Values estimated by a neural network for real and hypothetical materials

When a-Sr₃₀.₂Si₈Y₆.₂O₅₅.₆ is calculated with ML-r2SCAN+rVV10 (remark: a learned potential made the glass), the formation energy per atom (E_form) is -3.25 eV per atom. We ran ML-DFT-HSE06 on MoO(OH) (R3) and found that its electronic dielectric constant is 4.48.